Estimates for ideal, clean interfaces

platinum(001)/pentatitanium trisilicide (10−10) by ML-predicted r2SCAN+rVV10 (remark: this method has passed no lab check, and failed one on pairs that react) => work of interfacial separation per unit area 5.48 J m⁻²
barium selenide (100) [Fm-3m] covered by Ca4Sb2O(001) [I4/mmm] by ML-predicted r2SCAN+rVV10 => interface separation energy 0.99 J m⁻²
Cu3Au(111)/diniobium carbide (0001) by ML-predicted r2SCAN+rVV10 (remark: this method has passed no lab check, and failed one on pairs that react) => work of interfacial separation per unit area 4.07 J m⁻²
P4/mmm Ba2Nb5O9(001) on I4/mmm SnF4(001) by ML-predicted r2SCAN+rVV10 (remark: this method failed a lab check: work of separation) => interface separation energy 1.72 J m⁻²
Pm-3m TiTc(111) on P4/mmm NbRu(101) by ML-predicted r2SCAN+rVV10 => interface separation energy 4.68 J m⁻²
Al(111) on TaN-ended TaN(11−21) (ε-TaN structure) by ML-predicted r2SCAN+rVV10 (remark: this method has passed no lab check, and failed one on pairs that react) => work of interfacial separation per unit area 2.5 J m⁻²
P63/mmc Ta2GaC(0001) on P6/mmm MgB2(10-10) by ML-predicted r2SCAN+rVV10 => interface separation energy 5.68 J m⁻²
potassium(110)/Mo-ended molybdenum diboride (0001) by ML-predicted r2SCAN+rVV10 (remark: this method has passed no lab check, and failed one on pairs that react) => work of interfacial separation per unit area 1.09 J m⁻²